We used a machine-learned model to estimate what the named method would give for every value below; these are not calculations or measurements. Some random noise has been added.

Applied to Sn(100)/HfSi₂(111) (C49 type) with 7.0e14 atoms/cm² of O between film and substrate (remark: this method has passed no lab check, and failed one on pairs that react), ML-estimated r²SCAN+rVV10 gives the work of separation as 0.60 J m-2.
For the vacancy-centred As3V cluster in germanium (Ge) with the Zn interstitial attached, the ML-estimated hybrid DFT (HSE06) trap binding energy (last interstitial only, all species neutral, positive if trapped) is 4.0 eV.
For the pair binding energy (neutral pair from neutral constituents, positive if bound) for a pair made of interstitial carbon and interstitial scandium in zinc-blende SiGe (compositionally ordered alloy), the ML-estimated hybrid DFT (HSE06) value is about 1.75 eV.
For the Si-Al pair (Si<sub>O</sub>–Al<sub>Hf</sub>) in HfO<sub>2</sub> (Pca2<sub>1</sub>, no. 29), ML-estimated hybrid DFT (HSE06) gives the pairing energy (neutral defects, positive if bound) as 3.2 eV.
Question: For Ru(0001) on LaAlO₃(10-14) (rhombohedral perovskite type) with 12.3 Mn atoms per square nanometre where the two meet (remark: not checked against measurements), what is the work of separation (relaxed separated slabs minus the joined interface, per unit area, with the impurity on its preferred side) in ML-estimated DFT (r2SCAN)? Answer: 2.0 J m-2.
Q: What is the ML-estimated r²SCAN+rVV10 work of adhesion (energy per area to part the interface into relaxed surfaces, leaving the impurity where the energy is lower) for Ni(111) on Ta-terminated TaN(0001) (tungsten carbide structure) with C at a coverage of 0.62 ML trapped beneath the film (remark: this method has passed no lab check, and failed one on pairs that react)? A: 5.01 J m-2.
With ML-estimated hybrid DFT (HSE06), the binding energy (energy released on pairing) for neutral defects for Bi on O's site next to Li on Cu's site in Cu2O (Pn-3m) is -0.01 eV.
Result for an interstitial Ni atom at the interface of V₂B₃ on Si(001) (remark: an idealized interface), ML-estimated DFT (r2SCAN) level, bulk-to-interface transfer energy (dopant energy at the best interface site minus that in the semiconductor): about -2.1 eV.
Result for Nb(110) deposited over 2.1 Mg atoms per square nanometre on YB-terminated YB₂(11-21) (aluminium diboride type) (remark: this method has passed no lab check, and failed one on pairs that react), ML-estimated r²SCAN+rVV10 level, work of separation after relaxation: 3.1 J m-2.
Property: binding energy (positive if they attract) (between neutral defects); system: a substitutional vanadium dopant next to the Ni interstitial in elemental silicon; ML-estimated hybrid DFT (HSE06) value: about 2.2 eV.
